Rough figures, taken from calculations and perturbed at random.

For interstitial titanium diffusion in zinc-blende boron nitride (q=+2), the E_mig for 3D diffusion at the approximate HSE06 level of theory is 0.84 eV.
What does approximate r2SCAN give for the E_mig for 3D diffusion of interstitial bromine diffusion in rhombohedral lanthanum aluminate (q=+1)? 1.6 eV.
Estimated migration barrier within the (0 0 1) plane for vacancy-assisted diffusion of substitutional carbon on oxygen sites in wurtzite beryllium oxide (q=-2) (remark: At the highest saddle the closed shell isn't the lowest electronic state) (approximate HSE06): 5.49 eV.
Question: For vacancy-assisted diffusion of substitutional scandium on indium sites in zinc-blende indium phosphide (q=-3), what is the E_mig for 3D diffusion in approximate r2SCAN? Answer: about 1.76 eV.
